Properties predicted by machine learning.

Crystal & Space group & Functional & Remark & Highest-frequency Γ mode without LO–TO splitting [cm-1] \\
\hline
AgMnF4 & No. 14 & ML-r²SCAN+U & without LO-TO splitting & 580 \\